Surrogate-model predictions

Crystal, Theory, Remark, Ideal work of separation [J m-2]
fcc Cu(100) with a fcc Co(111) overlayer, ML-r2SCAN+rVV10, -, 3.56
tetragonal Th2N2Te(103) with a zinc-blende AlSb(110) overlayer, ML-r2SCAN+rVV10, -, 0.96
rhombohedral TlBiS2(0001) with an AlB2-type YbSi2(11-20) overlayer, ML-r2SCAN+rVV10, this method failed a lab check: work of separation, 0.61
film of RuAl(110) on YVO4(110), ML-r2SCAN+rVV10, this method failed a lab check: a work of adhesion's change between two substrates, 1.06
Fm-3m Ag(110) on R-3m Sb(0001), ML-r2SCAN+rVV10, -, 1
cubic NiMnSb(100) with an orthorhombic BaPd(010) overlayer, ML-r2SCAN+rVV10, -, 1.61
bcc Ra(110) with a cubic ZrB12(100) overlayer, ML-r2SCAN+rVV10, -, 2.28
P-31m Ta2N(10-10) on P-3m1 SrMg2Bi2(0001), ML-r2SCAN+rVV10, this method failed a lab check: work of separation, 1.95
orthorhombic CaTi2O4(010) with a hexagonal NiAs(10-11) overlayer, ML-r2SCAN+rVV10, -, 2.11
film of Ir(001) on rock salt-structured TaN(001), ML-r2SCAN+rVV10, "this method has passed no lab check, and failed one on pairs that react", 4.94
hexagonal ScB2(11-20) with a fcc Pt(111) overlayer, ML-r2SCAN+rVV10, -, 5.34
tetragonal Ta2Ni(211) with a monoclinic MoO2(010) overlayer, ML-r2SCAN+rVV10, -, 3.56
orthorhombic SrGd2O4(001) with a rhombohedral AlF3(01-12) overlayer, ML-r2SCAN+rVV10, -, 1.1
cubic LaAlO3(110) with an orthorhombic Zr2Se(100) overlayer, ML-r2SCAN+rVV10, this method failed a lab check: work of separation, 1.21
film of Pb(111) on ZnO(10−10), ML-r2SCAN+rVV10, this method failed a lab check: a work of adhesion's change between two substrates, 0.77
hexagonal BeO(10-10) with an orthorhombic Ni3B(001) overlayer, ML-r2SCAN+rVV10, this method failed a lab check: work of separation, 1.22
orthorhombic FeSe2(010) with a tetragonal Hf2Ge(112) overlayer, ML-r2SCAN+rVV10, this method failed a lab check: work of separation, 2.39
rhombohedral Y2C(0001) with a cubic LaMg2(110) overlayer, ML-r2SCAN+rVV10, -, 1.65
Pm-3m NbIr3(110) on P-43m Cu3NbSe4(110), ML-r2SCAN+rVV10, this method failed a lab check: work of separation, 2.3
orthorhombic NiGe(001) with a tetragonal Ta3B2(111) overlayer, ML-r2SCAN+rVV10, -, 3.76
cubic TaIr3(111) with a hexagonal ScB2(0001) overlayer, ML-r2SCAN+rVV10, -, 6.04
tetragonal Ba2OTe(001) with an orthorhombic Y4C5(110) overlayer, ML-r2SCAN+rVV10, this method failed a lab check: work of separation, 0.63
Ruddlesden-Popper Ba2ZrS4(101) with a fcc Ni(100) overlayer, ML-r2SCAN+rVV10, this method failed a lab check: work of separation, 1.38
ε-ZnO2H2(001) with a c-BN(110) overlayer, ML-r2SCAN+rVV10, -, 1.34
Fm-3m AcH2(110) on Pn-3m Cu2O(111), ML-r2SCAN+rVV10, this method failed a lab check: work of separation, 1.9
orthorhombic K2Se3(110) with a tetragonal NbP(103) overlayer, ML-r2SCAN+rVV10, this method failed a lab check: work of separation, 0.89
hexagonal MoTe2(0001) with a hexagonal MgB2(0001) overlayer, ML-r2SCAN+rVV10, this method failed a lab check: work of separation, 0.63
Fm-3m Au(110) on Cmcm YGe3(001), ML-r2SCAN+rVV10, -, 2.19
bcc Li(110) with a hexagonal V2AlC(10-10) overlayer, ML-r2SCAN+rVV10, -, 1.63
rhombohedral Bi(01-12) with an α-Ga(100) overlayer, ML-r2SCAN+rVV10, -, 0.79
cubic Ca(100) with a hexagonal Zr5Si3(10-10) overlayer, ML-r2SCAN+rVV10, -, 1.8
P63/mmc Os(10-10) on I41/amd TaBO4(110), ML-r2SCAN+rVV10, this method failed a lab check: work of separation, 1.93